compound; symmetry; system; theory; remark; result
rhombohedral Sc₆MoO₁₂; #148; scandium vacancy migration, ion charge: 3, path: the easiest; ML-HSE06 on a learned potential's paths; -; diffusion barrier 2.1 eV
Rb2PaI5Cl; I4mm; -; ML-r2SCAN+rVV10; -; me* 12 m0
amorphous Si55Ba45 oxynitride with 45% N; -; -; ML-r2SCAN+rVV10; a learned potential made the glass; per-atom formation energy -2.2 eV atom⁻¹
triclinic SrZr(PO₄)₂; #2; antimony at the oxygen position, at the chemical potential limit most favorable to the defect; ML-r2SCAN with HSE06 band edges; further charges may be stable; formation energy for EF in the middle of the band gap 3.2 eV
Si₀.₆₂₅Ge₀.₃₁₂₅Sn₀.₀₆₂₅/Ge₀.₅₉₃₇₅Si₀.₄₀₆₂₅ heterostructure, strained to Ge (110); -; -; ML-HSE06 with spin–orbit coupling; this method failed a lab check; conduction band offset of Si₀.₄₀₆₂₅Ge₀.₅₉₃₇₅ with respect to Si₀.₆₂₅Ge₀.₃₁₂₅Sn₀.₀₆₂₅ 0.1 eV
tetragonal Cs₄CdCl₆; #128; (100) face; ML-r2SCAN+U+rVV10; -; ionization energy 5.9 eV
monoclinic C₁₈H₁₂Br₂S₄; #14; -; ML-HSE06; -; predicted energy band gap 2.6 eV
Li3AsO4; P2/c; Ni on As's site; ML-DD-RSH-CAM; further charges may be stable; E(+/0) - E_VBM 1.7 eV
tetragonal hafnium titanate; #100; -; ML-r2SCAN; without LO-TO splitting; highest phonon wavenumber at q = 0 (without LO–TO splitting) 816 1/cm
cubic LiVSeS; #198; -; ML-HSE06 with spin–orbit coupling; -; effective mass of holes 2.4 m0
a-Al₂₇.₅Zr₆.₄Mg₆O₆₀.₁; -; -; ML-r2SCAN+rVV10; a learned potential made the glass; density (d) 3.6 g/cc
rhombohedral nickel metasilicate; #166; oxygen vacancy; ML-DD-RSH-CAM; further charges may be stable; E(+/0) - E_VBM 3.9 eV